# Values estimated by a neural network for real and hypothetical materials

ML-r2SCAN run on MgSeO₃·3H₂O [P2₁3, No. 198] finished: predicted Eg = 5.61 eV
ML-r2SCAN+rVV10 run on Br₈CdTl₂ [C2/m, No. 12] finished: shear modulus = 5.9 GPa
ML-r2SCAN run on W [Im-3m], dilute Zr solute finished: solution energy E_sol (elemental solute reference) = 0.12 eV
ML-r2SCAN run on Pd [Fm-3m], dilute Mn solute finished: solution energy E_sol (elemental solute reference) = -1.64 eV